* double-layer NbTe4I: ML-r2SCAN+rVV10 (remark: this method failed a lab check) separation energy per unit area 0.284 J m-2
* Cd0.4375Mg0.5625Se/Al0.5625Ga0.4375As0.375Sb0.625 heterojunction, (001) orientation, at the in-plane lattice constant of InP: ML-HSE06 + SOC (remark: this method failed a lab check) barrier height for electrons going from Cd0.4375Mg0.5625Se to Al0.5625Ga0.4375As0.375Sb0.625 0.67 eV
* fcc Pt(100)/trigonal Pr2O2S(0001) interface: ML-r2SCAN+rVV10 with HSE06 band edges (remark: this method failed a lab check; 4f levels left out) electron barrier height 2.15 eV
* CuAu(101) on YVO4(110): ML-r2SCAN+rVV10 (remark: this method failed a lab check) interface separation energy 0.61 J m-2
* Co7(NO3)(P2O7)3 (space group P-1, No. 2): ML-r2SCAN+U ΔH_f -1.92 eV/atom
* Ir (space group Fm-3m), dilute Mn solute: ML-r2SCAN solution energy relative to the elemental solute -0.92 eV
* Zr3N2 (space group Fddd, No. 70): ML-r2SCAN K_0 192 GPa
* Li2Al2SiO6 (space group C222), (130) surface, from the bulk band edges: ML-HSE06 E_vac − E_VBM 8.12 eV
* tetragonal BaMoO4(101) covered by trigonal Si3N4(10-10): ML-r2SCAN+rVV10 with HSE06 band edges barrier height for holes going from Si3N4 to BaMoO4 2.64 eV
* Gd3Ga13O24 (space group P1): ML-HSE06 high-frequency relative permittivity 3.69
* Ag2MnI4 (space group P-42m): ML-r2SCAN+U+rVV10 electron effective mass m* 0.34 m0
* ZnSb4Pd (131) (space group Cmce, No. 64): ML-r2SCAN+rVV10 surface energy γ 0.65 J m-2